Machine-learning estimates, not calculations

| Formula | Method | Remark | W<sub>sep</sub> [J m⁻²] |
|---|---|---|---|
| V<sub>2</sub>O<sub>5</sub>(001)–Sr(111) interface | surrogate r²SCAN+rVV10 | this method failed a lab check: a work of adhesion's change between two substrates | 3.15 |
| Ir<sub>2</sub>Si(100) on Cu<sub>3</sub>TaS<sub>4</sub>(100) | surrogate r²SCAN+rVV10 | this method failed a lab check: work of separation | 2.08 |
| V<sub>2</sub>O<sub>5</sub>(001)–Ba(110) interface | surrogate r²SCAN+rVV10 | this method failed a lab check: a work of adhesion's change between two substrates | 2.81 |
| Hf<sub>2</sub>Si(001) on Cu(111) | surrogate r²SCAN+rVV10 | - | 3.72 |
| Ca<sub>2</sub>SiO<sub>4</sub>(010) on HfS<sub>3</sub>(001) | surrogate r²SCAN+rVV10 | - | 0.35 |
| HfIr<sub>3</sub>(111) on Bi<sub>2</sub>Te<sub>2</sub>Se(0001) | surrogate r²SCAN+rVV10 | this method failed a lab check: work of separation | 1.63 |
| TlInTe<sub>2</sub>(110) on NaMgAs(101) | surrogate r²SCAN+rVV10 | - | 0.51 |
| Pm-3m PrCd(110) on Cmcm ZrSi2(021) | surrogate r²SCAN+rVV10 | - | 2.33 |
| Fm-3m Au(111) on Pm-3m Ba3SnO(110) | surrogate r²SCAN+rVV10 | - | 1.28 |
| P42/mnm V8N(110) on I4/mmm Ba2ZnN2(001) | surrogate r²SCAN+rVV10 | this method failed a lab check: work of separation | 2.18 |
| TiIr<sub>3</sub>(110) on CuGaS<sub>2</sub>(101) | surrogate r²SCAN+rVV10 | this method failed a lab check: work of separation | 2.27 |
| ScSe(100) on As<sub>2</sub>O<sub>5</sub>(100) | surrogate r²SCAN+rVV10 | this method failed a lab check: work of separation | 2.98 |
| Ir<sub>3</sub>Si(001) on Mo(100) | surrogate r²SCAN+rVV10 | - | 5.84 |
| Ti<sub>3</sub>AlC<sub>2</sub>(0001) on BaCu<sub>2</sub>S<sub>2</sub>(100) | surrogate r²SCAN+rVV10 | this method failed a lab check: work of separation | 3.58 |
| Zr(10-10) on ThSiO<sub>4</sub>(110) | surrogate r²SCAN+rVV10 | this method failed a lab check: work of separation | 2.01 |
| Cd(10-11) on bcc W(100) | surrogate r²SCAN+rVV10 | - | 3.03 |